Surrogate-model predictions for known or invented materials (not calculations):

* junction between InP and Ga0.375In0.625As on GaAs0.3125Sb0.6875(110): ML-HSE06 + spin-orbit coupling (remark: this method failed a lab check) conduction band offset Ec(second layer) − Ec(first layer) -0.34 eV
* junction between In0.25Al0.5Ga0.25N and GaN on Al0.1875Ga0.8125N(0001): ML-HSE06 + spin-orbit coupling (remark: this method failed a lab check) conduction band offset Ec(second layer) − Ec(first layer) 0.17 eV